Machine-learning estimates, not calculations

crystal & functional & remark & work of separation [J/m²] \\
\hline
SrWO4 (001) [I41/a]/SrTiO3 (110) [Pm-3m] junction & ML-predicted r2SCAN+rVV10 & - & 0.8 \\
Fmmm Rb2P3(001) on P-31m Li2ZrF6(10-10) & ML-predicted r2SCAN+rVV10 & - & 0.2 \\
HoTl (111) [Pm-3m]/RbLuS2 (0001) [R-3m] junction & ML-predicted r2SCAN+rVV10 & this method failed a lab check: work of separation & 0.3 \\
Li (100) [Im-3m]/NbSi2 (10-10) [P6222] junction & ML-predicted r2SCAN+rVV10 & - & 2.1 \\
Pt2Ge (10-10) [P-62m]/Cu2HgSiSe4 (110) [Pmn21] junction & ML-predicted r2SCAN+rVV10 & this method failed a lab check: work of separation & 1.2 \\
Ta2AlC (0001) [P63/mmc]/IrF3 (01-12) [R-3c] junction & ML-predicted r2SCAN+rVV10 & this method failed a lab check: work of separation & 3.4 \\
PtCoO2 (01-12) [R-3m]/LiPd (10-10) [P-6m2] junction & ML-predicted r2SCAN+rVV10 & - & 2.6 \\
NiF2 (110) [P42/mnm]/ZnS (110) [F-43m] junction & ML-predicted r2SCAN+rVV10 & - & 0.4 \\
Ir3Si4 (100) [Pnma]/TiAl (101) [P4/mmm] junction & ML-predicted r2SCAN+rVV10 & - & 3.5 \\
P6/mmm ThIr5(10-10) on Pnma Pt2Ge3(201) & ML-predicted r2SCAN+rVV10 & - & 3.4 \\
Rh (111) on top of CaZrO3 (001) & ML-predicted r2SCAN+rVV10 & this method failed a lab check: a work of adhesion's change between two substrates & 1.6 \\
PtSn2 (110) [Fm-3m]/CaMg2N2 (0001) [P-3m1] junction & ML-predicted r2SCAN+rVV10 & this method failed a lab check: work of separation & 0.9 \\
CoPt (001) [P4/mmm]/ZrB2 (0001) [P6/mmm] junction & ML-predicted r2SCAN+rVV10 & - & 5.6 \\
AlNbO4 (20-1) [C2/m]/YCuS2 (101) [Pnma] junction & ML-predicted r2SCAN+rVV10 & - & 0.7 \\
Ti (0001) on top of polar orthorhombic hafnia-type ZrO2 (110) & ML-predicted r2SCAN+rVV10 & this method failed a lab check: a work of adhesion's change between two substrates & 2.7 \\
SrTl (111) [Pm-3m]/NbGe2 (0001) [P6222] junction & ML-predicted r2SCAN+rVV10 & - & 1.8 \\